Formula	Symmetry	Functional	Formation energy from the elements [eV per atom]
SrPt2CuZn4	R-3m	ML-r2SCAN	-0.47